Estimated by a model fitted to DFT

Within ML-r2SCAN+rVV10, hexagonal WN (101̄0)/orthorhombic FeP₂ (001) (remark: this method failed a lab check: work of separation) is found to have a work of separation of 2.1 J/m2.

Within ML-r2SCAN+rVV10, hexagonal GaN (101̄0)/rhombohedral LaAlO₃ (0001) is found to have a work of separation of 1.7 J/m2.

Within ML-r2SCAN+rVV10, NaCl-type HgPo (110)/CsCl-type VTc (111) is found to have a work of separation of 2.76 J/m2.

the Pd (111)/NbC (001) (rock salt structure) interface was studied in ML-r2SCAN+rVV10 (remark: this method has passed no lab check, and failed one on pairs that react), where its work of separation equals 3.18 J/m2.

Within ML-r2SCAN+rVV10, I-43d Th3Sb4(110) on P3221 SiO2(10-11) is found to have a work of separation of 2.31 J/m2.

Within ML-r2SCAN+rVV10, Cmcm YGe(010) on R-3m Ca2AsI(0001) (remark: this method failed a lab check: work of separation) is found to have a work of separation of 0.48 J/m2.

P4/mmm FePt(001) on Pm-3m ZrRh3(111) was studied in ML-r2SCAN+rVV10, where its work of separation equals 4.48 J/m2.

Within ML-r2SCAN+rVV10, hexagonal YB₂ (101̄0)/hexagonal Cd (101̄0) is found to have a work of separation of 2.34 J/m2.

Within ML-r2SCAN+rVV10, hexagonal TaB₂ (0001)/hexagonal Be (0001) is found to have a work of separation of 4.54 J/m2.

cubic YIr₂ (110)/α-CaF₂ (110) was studied in ML-r2SCAN+rVV10 (remark: this method failed a lab check: work of separation), where its work of separation equals 1.16 J/m2.

cubic Mo₃Ge (110)/hexagonal Ti (0001) was studied in ML-r2SCAN+rVV10, where its work of separation equals 5.19 J/m2.

Within ML-r2SCAN+rVV10, cubic SrHg (100)/cubic ZrMo₂ (111) is found to have a work of separation of 2.71 J/m2.